{"formula": "PtCuZnO4", "sg": "No. 8", "case": "antisite oxygen on the platinum sublattice (O_{Pt})", "xc": "ML-r²SCAN with HSE06 band edges", "remark": "further charges may be stable", "(+1/0) donor level above the valence band [eV]": 0.72}
{"formula": "YVO4", "sg": "Cmcm", "case": "C on O's site", "xc": "ML-HSE", "remark": "further charges may be stable", "(+1/0) donor level above the valence band [eV]": 3.32}
{"formula": "Nd5As4O12Cl3", "sg": "No. 13", "case": "oxygen self-interstitial (O_{i})", "xc": "ML-HSE", "remark": "further charges may be stable; 4f levels left out", "(+1/0) donor level above the valence band [eV]": 0.68}
{"formula": "ordered Mg0.75Zn0.25O", "sg": "No. 215", "case": "fluorine dopant on an oxygen site (F_{O})", "xc": "ML-r²SCAN with HSE06 band edges", "remark": "further charges may be stable", "(+1/0) donor level above the valence band [eV]": 4.28}
{"formula": "Be2SrN2", "sg": "No. 140", "case": "manganese dopant on a beryllium site (Mn_{Be})", "xc": "ML-r²SCAN with HSE06 band edges", "remark": "further charges may be stable", "(+1/0) donor level above the valence band [eV]": 1.97}
{"formula": "PbZr2Sr6O11", "sg": "No. 2", "case": "niobium dopant on a zirconium site (Nb_{Zr})", "xc": "ML-HSE", "remark": "further charges may be stable", "(+1/0) donor level above the valence band [eV]": 2.99}
{"formula": "Zr3Ca2O8", "sg": "No. 12", "case": "hydrogen interstitial defect (H_{i})", "xc": "ML-DD-RSH-CAM", "remark": "further charges may be stable", "(+1/0) donor level above the valence band [eV]": 5.62}
{"formula": "Sn2Ag3Si3P6", "sg": "No. 217", "case": "selenium dopant on a phosphorus site (Se_{P})", "xc": "ML-HSE", "remark": "further charges may be stable", "(+1/0) donor level above the valence band [eV]": 0.41}
{"formula": "B1 MgO", "case": "oxygen vacancy defect (Vac_{O})", "xc": "ML-HSE", "remark": "further charges may be stable", "(+1/0) donor level above the valence band [eV]": 3.79}
{"formula": "MgCr2O7", "sg": "Pa-3", "case": "interstitial Cr", "xc": "ML-r²SCAN with HSE06 band edges", "remark": "further charges may be stable", "(+1/0) donor level above the valence band [eV]": 3.19}
{"formula": "Te2SO7", "sg": "Pmn21", "case": "Nb on Te's site", "xc": "ML-HSE", "remark": "further charges may be stable", "(+1/0) donor level above the valence band [eV]": 3.06}
{"formula": "Zn2CdS3", "sg": "No. 9", "case": "indium dopant on a cadmium site (In_{Cd})", "xc": "ML-HSE", "remark": "further charges may be stable", "(+1/0) donor level above the valence band [eV]": 2.79}